Estimates for ideal, clean interfaces

With ML-predicted r²SCAN+rVV10, we obtain for Ag2ZnSnS4(001) with a Co2FeAl(110) overlayer (remark: this method failed a lab check: work of separation) a work of separation of 1.03 J/m².